Formula  Method  Remark  Density [g/cm³]
amorphous As53Si25Se22  ML-r²SCAN+rVV10  a learned potential made the glass  4.0
a-Ta–Ti–Mo (51 at.% Ta, 35 at.% Ti and 14 at.% Mo)  ML-r2SCAN  a learned potential made the glass  11.5